## I4/mmm WSi2 (001)/I4/mmm Hf3Te2 (001), fit 2
ML-r²SCAN+rVV10 results
contact potential: 0.5 eV

## Fm-3m HfN (100)/I4/mmm SrGa4 (112)
ML-r²SCAN+rVV10 results
contact potential: -1.8 eV

## Fm-3m PtSn2 (110)/P4132 Nb3Al2C (100)
ML-r²SCAN+rVV10 results
contact potential: 0.5 eV

## Pm-3m TbZn(100) on P-3m1 Ta2C(0001)
ML-r²SCAN+rVV10 results
contact potential: -0.9 eV

## I4/mcm Zr2Ni(110) on Fd-3m YIr2(110)
ML-r²SCAN+rVV10 results
contact potential: -1.3 eV

## C2/m TiO (201)/Fm-3m Cu (111)
ML-r²SCAN+rVV10 results
contact potential: -2.0 eV

## Fm-3m YB12(111) on P63/mmc NbSe2(0001)
ML-r²SCAN+rVV10 results
contact potential: -0.5 eV

## P-3m1 Sb2Te (0001)/P6222 TaGe2 (0001), fit 3
ML-r²SCAN+rVV10 results
contact potential: -0.1 eV

## P6/mmm NbAu2(10-11) on P-6m2 WN(10-12), fit 4
ML-r²SCAN+rVV10 results
contact potential: 0.4 eV

## Im-3m Na (100)/Pnma TiSi (001)
ML-r²SCAN+rVV10 results
contact potential: -1.4 eV

## Pnma NiGe (101)/I4/mcm Hf2Ge (112)
ML-r²SCAN+rVV10 results
contact potential: 1.1 eV

## P4/mmm CoPt (101)/P63/mmc NbSe2 (0001)
ML-r²SCAN+rVV10 results
contact potential: -0.7 eV

## Fm-3m TiC (100)/P21/c Co2Al9 (001)
ML-r²SCAN+rVV10 results
contact potential: 0.3 eV

## Pnma Ni2Si (101)/I4/mcm Mo2B (101), fit 3
ML-r²SCAN+rVV10 results
contact potential: 0.9 eV

## P213 CoSi(100) on Fm-3m ErAs(100)
ML-r²SCAN+rVV10 results
contact potential: 0.5 eV

## P63/mmc Mg (0001)/Fm-3m PtIn2 (111)
ML-r²SCAN+rVV10 results
contact potential: -0.4 eV

## Pnma NiSi(001) on P63/mcm Zr5Al3C(10-10)
ML-r²SCAN+rVV10 results
contact potential: -0.1 eV

## Fm-3m Au (111)/P63/mmc Ru (0001)
ML-r²SCAN+rVV10 results
contact potential: 0.1 eV

## Fm-3m Pt (111)/Pm-3m RuAl (100)
ML-r²SCAN+rVV10 results
contact potential: 1.4 eV

## P63/mmc Zr (10-10)/Pm-3m VIr3 (100)
ML-r²SCAN+rVV10 results
contact potential: -1.4 eV

## Fm-3m Ag(111) on P-3m1 HfTe2(0001)
ML-r²SCAN+rVV10 results
contact potential: -0.3 eV

## P42/mnm CoGa3 (100)/Fm-3m Cu (100), fit 3
ML-r²SCAN+rVV10 results
contact potential: -0.1 eV

## R32 Ni3Se2 (10-11)/Pm-3m NbO (100)
ML-r²SCAN+rVV10 results
contact potential: 1.4 eV

## P-6m2 NbN (10-10)/Cmcm ZrSi2 (010)
ML-r²SCAN+rVV10 results
contact potential: 1.9 eV

## Pm-3m LaMg (100)/R-3m PtTe (0001)
ML-r²SCAN+rVV10 results
contact potential: -2.3 eV

## Pm-3m Ni3Si(111) on I4/mmm WSi2(001)
ML-r²SCAN+rVV10 results
contact potential: 0.5 eV

## P63/mmc Hf (10-10)/Fddd TiGe2 (010)
ML-r²SCAN+rVV10 results
contact potential: -0.6 eV

## P21/c Pt5Se4 (001)/Fm-3m Cu (111), fit 3
ML-r²SCAN+rVV10 results
contact potential: 0.4 eV

## Pm-3m VIr3 (100)/Fm-3m HfC (100)
ML-r²SCAN+rVV10 results
contact potential: 1.0 eV

## I4/mmm MoSi2(110) on Pm-3m AuZn(110)
ML-r²SCAN+rVV10 results
contact potential: -0.8 eV

## R-3 Pd20Te7 (10-11)/I4/mmm WTe2 (110)
ML-r²SCAN+rVV10 results
contact potential: 0.3 eV

## Pnnm Zr2Se(110) on Pm-3m YB6(111)
ML-r²SCAN+rVV10 results
contact potential: -0.7 eV